Machine-learning estimates, not calculations

[ML-predicted HSE06] rutile tin(IV) oxide (P42/mnm), H_i–Li_i center: pair binding energy (energy cost of separating the pair) for neutral pair from neutral constituents = -0.24 eV
[surrogate HSE06] aluminium arsenide (F-43m), diffusion of As-site P via As vacancies, zinc-blende, q = +1: migration barrier = 2.52 eV
[ML-predicted HSE06] B4 zinc monoxide, C_Zn–Si_Zn center (remark: shallow levels aren't counted): charge-state transition level (4+/2+) referenced to the VBM = 1.44 eV
[ML-estimated HSE06] monoclinic gallium sesquioxide, Nb_Ga–Sc_Ga center: pair binding energy (energy cost of separating the pair) for Nb_Ga[0] + Sc_Ga[0] ⇌ (Nb_Ga-Sc_Ga)[0] = 0.12 eV
[ML-predicted HSE06] ferroelectric orthorhombic hafnium(IV) oxide, Li_Hf–Mg_Hf center: pair binding energy (energy cost of separating the pair) for neutral pair from neutral constituents = 1.54 eV
[ML-predicted HSE06] low quartz (silicon(IV) oxide), C_Si–Cu_Si center (remark: shallow levels aren't counted): charge-state transition level (+/0) referenced to the VBM = 0.83 eV
[ML-estimated HSE06] hexagonal lanthanum sesquioxide (P-3m1), Lu_La–Co_i center: pair binding energy (energy cost of separating the pair) for EF at midgap = 0.24 eV
[ML-estimated HSE06] ordered Hf0.5Zr0.5O2 (Pc), Ca_Zr–La_Zr center, ordered alloy phase (remark: shallow levels aren't counted): charge-state transition level (0/−) referenced to the VBM = 0.96 eV
[ML-predicted HSE06] wurtzite aluminium nitride (P63mc), Mg_Al–C_i center: pair binding energy (energy cost of separating the pair) for Mg_Al[−] + C_i[+] ⇌ (Mg_Al-C_i)[0] = 1.02 eV
[ML-r2SCAN] carborundum (P63mc), diffusion of Si-site Bi via Si vacancies, 4H, q = 0: migration barrier = 5.18 eV
[ML-estimated HSE06] m-zirconium(IV) oxide, Nb_Zr–Fe_i center: pair binding energy (energy cost of separating the pair) for Fermi level at the host's own trapped hole's level = -0.44 eV
[ML-HSE06] indium gallium zinc oxide (P2/m), Ag_In–W_In center, ordered alloy phase: pair binding energy (energy cost of separating the pair) for EF at the CBM = 1.2 eV
[surrogate r2SCAN] elemental silicon (Fd-3m), Zr diffusing interstitially, diamond-cubic, q = +1: migration barrier = 2.41 eV
[ML-HSE06] alpha-gallium mononitride, P_N–Si_N center (remark: shallow levels aren't counted): charge-state transition level (+/0) referenced to the VBM = 1.56 eV
[ML-r2SCAN] Al2O3 (R-3c), Mn migration by the interstitial mechanism, corundum, charge +4: migration barrier = 3.88 eV
[surrogate HSE06] cubic gallium monoarsenide, Li_Ga–K_i center: pair binding energy (energy cost of separating the pair) for EF at the VBM = 0.57 eV
[surrogate HSE06] c-diindium trioxide, Ti_In–C_i center (remark: shallow levels aren't counted): charge-state transition level (3+/+) referenced to the VBM = 2.04 eV
[ML-HSE06] beta-Si3N4 (P63/m), Ca on Si's site next to Sn on Si's site: pair binding energy (energy cost of separating the pair) for Ca_Si[−] + Sn_Si[0] ⇌ (Ca_Si-Sn_Si)[−] = 0.14 eV
[ML-HSE06] h-boron nitride (P63/mmc), complex of H at an interstitial site and vanadium at an interstitial site: pair binding energy (energy cost of separating the pair) for H_i[−] + vanadium_i[+] ⇌ (H_i-vanadium_i)[0] = 2.42 eV
[surrogate HSE06] MgO (Fm-3m), Sn on Mg's site next to interstitial Ni (remark: shallow levels aren't counted): charge-state transition level (4+/3+) under the CBM = 5.27 eV
[estimated HSE06] diamond (carbon), Ge_C–O_i center (remark: shallow levels aren't counted): charge-state transition level (0/2−) referenced to the VBM = 3.91 eV
[ML-HSE06] zinc-blende SiGe (F-43m), Al on Si's site next to Mg on Si's site, an ordered alloy: pair binding energy (energy cost of separating the pair) for Al_Si[−] + Mg_Si[0] ⇌ (Al_Si-Mg_Si)[−] = 0.09 eV